Estimated by a model fitted to DFT

{"compound": "Ce(001) on ThO2(111) (fluorite structure)", "method": "ML-r²SCAN+rVV10", "remark": "this method failed a lab check: a work of adhesion's change between two substrates", "work of separation (WoS) [J m-2]": 1.4}
{"compound": "La(111) coating on NiSi(111)", "method": "ML-r²SCAN+rVV10", "remark": "this method has passed no lab check, and failed one on pairs that react", "work of separation (WoS) [J m-2]": 3}
{"compound": "Pm-3m TiRu(100) on I4/mcm Ba3TiS5(001)", "method": "ML-r²SCAN+rVV10", "remark": "this method failed a lab check: work of separation", "work of interfacial separation [J m-2]": 1.4}
{"compound": "P42/mnm CrO2(100) on I41/amd Sn(101)", "method": "ML-r²SCAN+rVV10", "work of interfacial separation [J m-2]": 1.2}
{"compound": "ScAl3(100) deposited on In(001)", "method": "ML-r²SCAN+rVV10", "work of interfacial separation [J m-2]": 1.6}
{"compound": "Pm-3m TbMg(100) on P-3m1 AgScSe2(10-14)", "method": "ML-r²SCAN+rVV10", "remark": "this method failed a lab check: work of separation", "work of interfacial separation [J m-2]": 2.2}
{"compound": "Ti2InN(0001) deposited on TaSe3(10-1)", "method": "ML-r²SCAN+rVV10", "work of interfacial separation [J m-2]": 2.7}
{"compound": "CoB(001) deposited on TaN(10-11) [P-6m2]", "method": "ML-r²SCAN+rVV10", "work of interfacial separation [J m-2]": 4.6}
{"compound": "P63mc AlN(0001)A on R-3 La4Ti3O12(0001)", "method": "ML-r²SCAN+rVV10", "work of interfacial separation [J m-2]": 2.1}
{"compound": "YSi(111) deposited on CdF2(110)", "method": "ML-r²SCAN+rVV10", "remark": "this method failed a lab check: work of separation", "work of interfacial separation [J m-2]": 2.1}
{"compound": "V3Si(110) deposited on LaTe(100)", "method": "ML-r²SCAN+rVV10", "work of interfacial separation [J m-2]": 2}
{"compound": "ZrRu(100) deposited on WS2(0001)", "method": "ML-r²SCAN+rVV10", "remark": "this method failed a lab check: work of separation", "work of interfacial separation [J m-2]": 1.9}
{"compound": "Pnma GeSe(100) on R-3m MgAl2Se4(0001)", "method": "ML-r²SCAN+rVV10", "work of interfacial separation [J m-2]": 0.3}
{"compound": "Bi4Se3(0001) deposited on CaHBr(001)", "method": "ML-r²SCAN+rVV10", "remark": "this method failed a lab check: work of separation", "work of interfacial separation [J m-2]": 0.2}
{"compound": "AuSn(10-11) deposited on Na2S(111)", "method": "ML-r²SCAN+rVV10", "remark": "this method failed a lab check: work of separation", "work of interfacial separation [J m-2]": 0.7}
{"compound": "IrO2(110) deposited on CoGa3(001)", "method": "ML-r²SCAN+rVV10", "work of interfacial separation [J m-2]": 2.9}